Estimated by a model fitted to DFT

ML-predicted r2SCAN meta-GGA gives diffusion of interstitial F in fcc silver in Fm-3m a migration barrier of 0.32 eV.

ML-predicted r2SCAN meta-GGA gives diffusion of interstitial vanadium in 4H-silicon carbide in P63mc (q=+1) a migration barrier of 3.02 eV.

ML-HSE06 hybrid DFT gives diffusion of interstitial Co in ordered zinc-blende SiGe in F-43m (q=+1) a migration barrier of 0.67 eV.

estimated r2SCAN meta-GGA predicts that Al-vacancy-assisted migration of Al-site Fe in corundum alumina in R-3c (q=+2) has a migration barrier of 2.88 eV.

estimated r2SCAN meta-GGA gives diffusion of interstitial Ga in zircon-type ZrSiO4 in I41/amd (q=+1) a migration barrier of 0.2 eV.

ML-predicted r2SCAN meta-GGA predicts that diffusion of interstitial Ta in ordered ferroelectric HZO in Pc (q=+2) has a migration barrier of 2.24 eV.

ML-HSE06 hybrid DFT gives O-vacancy-assisted migration of O-site S in rutile germanium dioxide in P42/mnm (q=+2) a migration barrier of 2.57 eV.

surrogate r2SCAN meta-GGA gives Si-vacancy-assisted migration of Si-site Mn in diamond-cubic silicon in Fd-3m (q=-1) a migration barrier of 1.49 eV.

surrogate r2SCAN meta-GGA predicts that diffusion of interstitial Cu in orthorhombic yttrium fluoride in Pnma (q=0) has a migration barrier of 0.77 eV.

surrogate r2SCAN meta-GGA gives diffusion of interstitial Y in zinc-blende gallium antimonide in F-43m (q=+1) a migration barrier of 1.34 eV.

ML-estimated HSE06 hybrid DFT gives diffusion of interstitial vanadium in hexagonal lanthanum oxide in P-3m1 (q=+3) a migration barrier of 1.56 eV.

surrogate r2SCAN meta-GGA gives As migration by the vacancy mechanism in CaF2 in Fm-3m (fluorite-type, on Ca's site, paired with a vacancy of Ca, charge +1) a migration barrier of 2.39 eV.